Machine-learning estimates, not calculations

rock-salt MgO, Zn-on-Mg substitution paired with the Mg vacancy at nearest-neighbour distance
functional: ML-HSE06
remark: shallow levels aren't counted
+1/0 level relative to the VBM: 0.4 eV

cubic Y2O3 in Ia-3, O interstitial beside a Li interstitial
functional: ML-predicted HSE06
remark: shallow levels aren't counted
+2/+1 thermodynamic level (from VBM): 0.46 eV

bixbyite In2O3, Be_In-Be_In pair
functional: ML-predicted HSE06
remark: shallow levels aren't counted
transition level above valence band (+2/+1): 0.74 eV

germanium, As on Ge's site next to interstitial C
functional: ML-estimated HSE06
remark: shallow levels aren't counted
ε(0/-1) − E_V: 0.61 eV

β-Si3N4, Ca_Si-Na_i complex
functional: surrogate HSE06
remark: shallow levels aren't counted
transition level above valence band (+1/0): 0.72 eV

zinc-blende ZnSe in F-43m, single Li interstitial directly beside the Y_Zn substitutional defect
functional: ML-predicted HSE06
remark: shallow levels aren't counted
+2/+1 ionization level above the VBM: 2.41 eV

ferroelectric orthorhombic HfO2, Lu substituting for Hf and Hf at a site normally held by O on neighbouring sites
functional: ML-predicted HSE06
remark: shallow levels aren't counted
-1/-2 thermodynamic level (from VBM): 4.98 eV

tetragonal rutile SnO2, Sn vacancy paired with one Si atom in place of a host O atom at nearest-neighbour distance
functional: ML-estimated HSE06
remark: shallow levels aren't counted
transition level above valence band (+3/+2): 1.42 eV

β-Ga2O3, Li on Ga's site next to interstitial O
functional: ML-HSE06
remark: shallow levels aren't counted
position of the -2/-4 level above the VBM: 4.1 eV

2H-MoS2 in P63/mmc, Ag on Mo's site next to interstitial H
functional: surrogate HSE06
remark: shallow levels aren't counted
location of ε(0/-1) above the valence band edge: 0.41 eV

diamond cubic Si in Fd-3m, Mg on Si's site next to interstitial Ni
functional: ML-HSE06
remark: shallow levels aren't counted
position of the 0/-1 level above the VBM: 0.72 eV

alpha-Al2O3 in R-3c, nearest-neighbor pair of interstitial F and a Zr_Al substitution
functional: surrogate HSE06
remark: shallow levels aren't counted
transition level above valence band (+2/+1): 0.24 eV

zinc-blende SiGe in F-43m, vacancy left by a missing Si atom paired with one Mn atom in place of a host Ge atom at nearest-neighbour distance, an ordered alloy
functional: ML-predicted HSE06
remark: shallow levels aren't counted
E(0/-1) − E_VBM: 0.33 eV

fluorite CeO2, substitutional Zn on the Ce site and Cd substituting for Ce side by side
functional: estimated HSE06
remark: shallow levels aren't counted
energy of the -2/-4 transition above the valence band top: 1.44 eV

2H-WSe2 in P63/mmc, substitutional Sn on the W sublattice paired with Ta in place of one W atom
functional: ML-HSE06
remark: shallow levels aren't counted
0/-1 ionization level above the VBM: 0.14 eV

In0.5Ga0.5As, with In and Ga in alternate (001) planes (the real alloy is mostly random), Ga on In's site next to interstitial Ni
functional: ML-estimated HSE06
remark: shallow levels aren't counted
+2/+1 level, VBM-referenced: 0 eV